Machine-learning estimates, not calculations

At the ML-r2SCAN+rVV10 level, the body-centered cubic K(111)/Td-TaIrTe4(001) interface shows a work of separation per unit area of 0.77 J/m^2.
According to ML-r2SCAN+rVV10, the tetragonal Mo3B2(110)/cubic ZnSe2(110) interface (remark: this method failed a lab check: work of separation) has a work of separation per unit area of 3.44 J/m^2.
At the ML-r2SCAN+rVV10 level, the orthorhombic Ni3B(001)/cubic HfN(100) interface shows a work of separation per unit area of 3.29 J/m^2.
According to ML-r2SCAN+rVV10, the cubic KCl(110)/trigonal Te(10-10) interface has a work of separation per unit area of 0.25 J/m^2.
At the ML-r2SCAN+rVV10 level, the cubic TaC(100)/face-centered cubic Ag(111) interface shows a work of separation per unit area of 1.72 J/m^2.
According to ML-r2SCAN+rVV10, the orthorhombic YGe3(010)/monoclinic NdSe2(100) interface (remark: this method failed a lab check: work of separation) has a work of separation per unit area of 1.45 J/m^2.
At the ML-r2SCAN+rVV10 level, AgMg(110)/YVO4(100) (remark: this method failed a lab check: a work of adhesion's change between two substrates) shows an interface separation energy of 0.74 J/m^2.
At the ML-r2SCAN+rVV10 level, the β-Co(110)/monoclinic TaS3(10-2) interface shows a work of separation per unit area of 2.09 J/m^2.